Output of a DFT surrogate for possibly hypothetical materials

[ML-r2SCAN] ZrCoNiIn in F4̄3m: N(EF) = 0.260 per eV per atom